Surrogate-model predictions

polar orthorhombic HfO2 (Pca21), nearest-neighbour configuration of Li occupying one Hf site and the Sr-on-Hf substitution
functional: surrogate HSE06
remark: shallow levels aren't counted
-3/-5 level, VBM-referenced: 2.38 eV